Surrogate-model predictions

When palladium(001) on top of ditungsten boride (101) (CuAl2 structure) is calculated with estimated r2SCAN+rVV10 (remark: this method has passed no lab check, and failed one on pairs that react), the work of separation is 5.09 J/m².

We ran estimated r2SCAN+rVV10 on fcc silver(111) on top of orthorhombic hafnium disilicide (001) and found that its work of separation is 2.05 J/m².

We ran estimated r2SCAN+rVV10 on orthorhombic Pd₇Se₄(010) on top of hexagonal Ti₂InN(0001) and found that its work of separation is 4.23 J/m².

When AgMg(110) on top of lanthanum hexaboride (111) (calcium hexaboride structure) is calculated with estimated r2SCAN+rVV10 (remark: this method has passed no lab check, and failed one on pairs that react), the work of separation is 1.54 J/m².

When tetragonal Zr₅Te₄(110) on top of rock-salt lithium iodide (100) is calculated with estimated r2SCAN+rVV10 (remark: this method failed a lab check: work of separation), the work of separation is 0.42 J/m².

We ran estimated r2SCAN+rVV10 on I4/m Nb5Se4(110) on Fm-3m Ni(100) and found that its work of separation is 2.51 J/m².

We ran estimated r2SCAN+rVV10 on I41/a CaWO4(001) on Immm LiC(101) and found that its work of separation is 0.57 J/m².

We ran estimated r2SCAN+rVV10 on P-6m2 NbN(10-10) on Cmcm YGe3(001) and found that its work of separation is 1.48 J/m².